Estimated by a model fitted to DFT

With estimated r²SCAN+rVV10, we obtain for face-centered cubic Au(100)/orthorhombic Sr2Sn(100) (remark: this method failed a lab check: work of separation) a work of separation W_sep of 2 J m⁻².
Calculations on cubic MnS(100)/tetragonal SnO2(100) with estimated r²SCAN+rVV10 yield a work of separation W_sep of 0.7 J m⁻².
With estimated r²SCAN+rVV10, we obtain for monoclinic TaTe2(20-1)/tetragonal TiAl(001) a work of separation W_sep of 2.1 J m⁻².
Calculations on full-Heusler Co2FeAl(110)/hexagonal Zn(10-10) with estimated r²SCAN+rVV10 yield a work of separation W_sep of 3 J m⁻².